Estimated by a model fitted to DFT

Crystal, Symmetry, System, Functional, Remark, Result
monoclinic HfO2, P21/c, Cu on Hf's site next to W on Hf's site, ML-predicted HSE06, shallow levels aren't counted, transition level above valence band (+1/0) 1.45 eV
silicon carbide, "P6_3mc, hexagonal", "vacancy-mediated Bi diffusion on the Si sublattice, 4H, doubly positive", ML-estimated r²SCAN, -, migration barrier 6.55 eV
zinc-blende indium phosphide, -, Hf at the In position neighboring Ga at the P position, estimated HSE06, shallow levels aren't counted, transition level above valence band (+1/0) 0.51 eV
zinc-blende gallium arsenide, -, missing Ga atom neighboring Ba at the Ga position, ML-estimated HSE06, -, binding energy (positive if they attract) (Fermi level at mid-gap) 0.87 eV